Estimates for ideal, clean interfaces

Task: estimate the ML-estimated r2SCAN+rVV10 result for face-centered cubic Th(100) on orthorhombic CsCuO(100) (remark: this method failed a lab check: work of separation).
Answer: work of separation W_sep 1.2 J m-2

Task: estimate the ML-estimated r2SCAN+rVV10 result for zircon-type CaCrO4(101) on orthorhombic Li2PdO2(001).
Answer: work of separation W_sep 0.9 J m-2

Task: estimate the ML-estimated r2SCAN+rVV10 result for zircon TbVO4(110) on tetragonal LuVO4(110).
Answer: work of separation W_sep 1.4 J m-2

Q: What does ML-estimated r2SCAN+rVV10 give for orthorhombic Pt2Ge3(100) on monoclinic MoTe2(001)?
A: The work of separation W_sep is 1.6 J m-2.

Q: What does ML-estimated r2SCAN+rVV10 give for hexagonal Co(0001) on hexagonal Y5Ge3(0001)?
A: The work of separation W_sep is 2.9 J m-2.

Q: What does ML-estimated r2SCAN+rVV10 give for rhombohedral Y2C(0001) on anti-ThCr2Si2-type Gd2BiO2(101)?
A: The work of separation W_sep is 2.2 J m-2.

Q: What does ML-estimated r2SCAN+rVV10 give for hexagonal La(0001) on tetragonal ScVO4(101) (remark: this method failed a lab check: work of separation)?
A: The work of separation W_sep is 2.1 J m-2.

Q: What does ML-estimated r2SCAN+rVV10 give for face-centered cubic Au(110) on cubic PbTe(100) (remark: this method failed a lab check: work of separation)?
A: The work of separation W_sep is 1.2 J m-2.